Estimates, from a fitted model

# ML-estimated band gap [eV]; ML-estimated high-frequency dielectric constant
Co3S8Ta2 0.76 14.5
ZnTi0.1Si0.9O3 4.71 3.08
H7B5Se 4.48 3.32
HgCeCsS3 2.48 4.60
TlSbO2 2.27 5.6
Cd0.98Ag0.02Te 1.48 7.2
Na5Si6CoO16 4.19 2.32
CuIn0.9Ga0.1Se2 1.06 8.1
Rb2IrCl4I2 1.78 3.87